Estimates, from a fitted model

For each compound: ML-estimated forbidden gap [eV]; ML-estimated Debye temperature [K]; ML-estimated high-frequency dielectric constant; ML-estimated T_m [K]
CsErO3Zn = 4.5 301 3.53 1685
Ba2KS10Ta3 = 1.6 224 6.9 1376
Cd0.3Mg0.7Se = 3.2 225 4.67 1491
K0.8Ba1.552Hg0.048Te2 = 2.5 147 5.00 1390
ordered Mg0.5ZnHg1.5OF4 = 3.7 245 2.89 961
InFeAsSe = 0.66 222 11.0 1221
Ba2Sb0.29Bi1.71Se5 = 0.9 187 12.1 1293
AlGaS2Se2Zn = 3.4 302 5.5 1422
BiGaS9Sm4 = 2.0 265 7.3 1561
RbAsS2 = 2.4 165 4.43 698
BaClS = 3.0 211 3.71 1127
Er0.95Yb0.05Al3B4O12 = 6.5 717 2.92 1631
Bi4MgS0.28Se6.72 = 0.59 183 17.3 1051
LiSc0.9Y0.1S2 = 2.9 419 5.9 1725
Fe2MgSe4 (Fd-3m, no. 227) = 0.61 238 9.4 1181
Hg0.8Zn0.2Cd4S5 = 1.9 207 5.6 1434